Surrogate-model predictions

Task: estimate the ML-estimated r2SCAN+rVV10 result for Fd-3m LaRh2(110) on Fm-3m Na2O(110) (remark: this method failed a lab check: work of separation).
Answer: interface separation energy 1.73 J/m^2

Task: estimate the ML-estimated r2SCAN+rVV10 result for BeO(10-10) (P6₃mc) with a PtSb(10-11) (P6₃/mmc) overlayer (remark: this method failed a lab check: work of separation).
Answer: interface separation energy 0.61 J/m^2